Surrogate-model predictions

MgO, defect pair of substitutional copper on the magnesium site and a nitrogen interstitial defect
functional: ML-HSE06 hybrid DFT
remark: shallow levels aren't counted
(2+/1+) double donor level above the valence band: 1.02 eV

ferroelectric orthorhombic HfO2, defect pair of substitutional phosphorus on the hafnium site and substitutional sulfur on the oxygen site
functional: ML-estimated HSE06 hybrid DFT
remark: shallow levels aren't counted
(3−/5−) transition level above the valence band: 5.89 eV

2H-MoS2 (space group P63/mmc), defect pair of substitutional germanium on the molybdenum site and a molybdenum-site vacancy
functional: surrogate HSE06 hybrid DFT
remark: shallow levels aren't counted
(1−/2−) double acceptor level above the valence band: 0.54 eV

alpha-Al2O3 (space group R-3c), defect pair of substitutional beryllium on the aluminum site and substitutional carbon on the aluminum site
functional: estimated HSE06 hybrid DFT
remark: shallow levels aren't counted
(3+/2+) triple donor level above the valence band: 0.04 eV